According to ML-r2SCAN meta-GGA, the (116) surface plane of Y3CoC4 (space group I4_1md, no. 109) has a WF of 2.98 eV.
According to ML-r2SCAN meta-GGA, a largely disordered LaW gate on amorphous ZrO2, with 2 interfacial O atoms per nm² (remark: a learned potential made the glass) has an unrelaxed work of adhesion of 4.13 J/m2.
According to ML-r2SCAN+rVV10 with HSE06 band edges, rhombohedral ZnPtF6 (01-12) deposited on cubic Ge (110) has a band offset VBM(ZnPtF6) − VBM(Ge) of -3.34 eV.
According to ML-r2SCAN meta-GGA, a Pt3V gate on amorphous Al2O3 (remark: a learned potential made the glass; this method failed a lab check) has an effective work function (EWF) of 5.00 eV.
At the ML-r2SCAN meta-GGA level, the (110) surface plane of Sr4In6O12S (space group I-43m, no. 217) shows an IP of 4.57 eV.
According to ML-r2SCAN meta-GGA, Gd4Sn3O12 (space group P-1, no. 2) has an E_form of -2.89 eV/atom.
According to ML-HSE06 hybrid DFT, chromium incorporated on the gallium sublattice in YGaO3 (space group Pnma, no. 62) (remark: further charges may be stable) has an E(0/+1) - E_VBM of 1.61 eV.
At the ML-r2SCAN with HSE06 band edges level, magnesium incorporated on the silicon sublattice in orthorhombic ruthenium sesquisilicide (defect formation energy minimized over growth conditions) (remark: further charges may be stable) shows a formation energy for EF in the middle of the band gap of 1.32 eV.